At the ML-r2SCAN level, Ba$_5$Zr$_2$N$_6$(11-1) surface in No. 2 shows a VBM depth below vacuum of 1.84 eV.
According to ML-r2SCAN, the (100) facet of NbCrNdSrO6 in P21 (remark: 4f levels left out) has a VBM depth below vacuum of 3.71 eV.
At the ML-r2SCAN+U level, the (101) surface of FeZr2F11 in Ibam shows a VBM depth below vacuum of 9.51 eV.
At the ML-r2SCAN level, K$_3$GaO$_3$(11-1) surface in No. 12 shows a VBM depth below vacuum of 3.28 eV.